Machine-learning estimates, not calculations

Calculations on P4$_2$/mnm TaO$_2$ (101) on I4/mcm Ba$_3$SiO$_5$ (110) with ML-r2SCAN+rVV10 (remark: this method failed a lab check: work of separation) yield a work of separation of 2.44 J/m².
With ML-r2SCAN+rVV10, we obtain for Fm-3m Rb2SnCl6(111) on R-3m RbLuS2(0001) a work of separation of 0.23 J/m².
With ML-r2SCAN+rVV10, we obtain for F$\bar{4}$3m CdSe (110) on Fd$\bar{3}$m C (100) a work of separation of 2.01 J/m².
With ML-r2SCAN+rVV10, we obtain for P6$_3$/mmc Ti$_2$AlC (0001) on I4$_1$/a AgTcO$_4$ (101) (remark: this method failed a lab check: work of separation) a work of separation of 5.35 J/m².